Estimated by a model fitted to DFT

ML-r2SCAN+rVV10 run on hexagonal PtSb(10-11) deposited on trigonal platinum ditelluride (0001) finished: work of separation = 0.96 J/m²
ML-r2SCAN+rVV10 run on P63/mmc Er(0001) on P6/mmm HfB2(10-11) finished: work of separation = 3.33 J/m²
ML-r2SCAN+rVV10 run on orthorhombic zinc germanium nitride (100) deposited on cubic sodium oxide (111) finished: work of separation = 1.09 J/m²
ML-r2SCAN+rVV10 run on cubic CoGa(110) deposited on cubic platinum(100) finished: work of separation = 4.28 J/m²
ML-r2SCAN+rVV10 run on cubic LaPd3(110) deposited on cubic palladium(100) finished: work of separation = 3.39 J/m²
ML-r2SCAN+rVV10 run on trigonal Zr5Te6(10-11) deposited on cubic ThRh3(110) finished: work of separation = 2.96 J/m²
ML-r2SCAN+rVV10 run on trigonal neodymium oxyselenide (01-11) deposited on cubic strontium titanate (100) finished: work of separation = 1.5 J/m²
ML-r2SCAN+rVV10 run on tungsten(111) (Im-3m) deposited on cubic LaMg3(111) finished: work of separation = 3.23 J/m²
ML-r2SCAN+rVV10 run on tetragonal neodymium oxybromide (001) deposited on tetragonal copper indium diselenide (110) finished: work of separation = 0.24 J/m²
ML-r2SCAN+rVV10 run on cubic lanthanum monoselenide (100) deposited on tetragonal hafnium germanate (001) (remark: this method failed a lab check: work of separation) finished: work of separation = 1.93 J/m²
ML-r2SCAN+rVV10 run on I-42d ZnGeP2(101) on Fm-3m LiBr(110) finished: work of separation = 0.43 J/m²
ML-r2SCAN+rVV10 run on P63mc MgTe(11-20) on F-43m BeSe(110) finished: work of separation = 0.21 J/m²
ML-r2SCAN+rVV10 run on cubic copper(100) deposited on cubic LaNi2(111) finished: work of separation = 2.66 J/m²
ML-r2SCAN+rVV10 run on trigonal BaMg2P2(10-11) deposited on orthorhombic barium hydride (001) finished: work of separation = 0.67 J/m²
ML-r2SCAN+rVV10 run on orthorhombic nickel germanide (001) deposited on tetragonal niobium phosphide (001) finished: work of separation = 3.57 J/m²
ML-r2SCAN+rVV10 run on tetragonal TaMoN(001) deposited on cubic copper niobium sulfide (110) (remark: this method failed a lab check: work of separation) finished: work of separation = 1.02 J/m²
ML-r2SCAN+rVV10 run on rhombohedral HgIn(11-20) deposited on tetragonal OsAl2(001) (remark: this method failed a lab check: work of separation) finished: work of separation = 1.64 J/m²
ML-r2SCAN+rVV10 run on orthorhombic diniobium carbide (100) deposited on cubic sodium(100) finished: work of separation = 1.24 J/m²
ML-r2SCAN+rVV10 run on cubic iron(100) deposited on tungsten(100) (Pm-3n) finished: work of separation = 4.99 J/m²
ML-r2SCAN+rVV10 run on hexagonal ruthenium(0001) deposited on cubic sodium bromide (100) (remark: this method failed a lab check: work of separation) finished: work of separation = 0.54 J/m²
ML-r2SCAN+rVV10 run on cubic YIr2(110) deposited on cubic palladium(110) finished: work of separation = 4.81 J/m²
ML-r2SCAN+rVV10 run on tetragonal iron platinum (001) deposited on hexagonal Ti2InN(0001) finished: work of separation = 5.54 J/m²
ML-r2SCAN+rVV10 run on hexagonal tantalum disulfide (0001) deposited on cubic cadmium sulfide (110) (remark: this method failed a lab check: work of separation) finished: work of separation = 0.32 J/m²
ML-r2SCAN+rVV10 run on hexagonal titanium diboride (0001) deposited on tetragonal praseodymium oxytelluride (101) (remark: this method failed a lab check: work of separation) finished: work of separation = 1.85 J/m²